compound	space group	method	static permittivity
InOCl	Pmmn	ML-r2SCAN+U and HSE06	7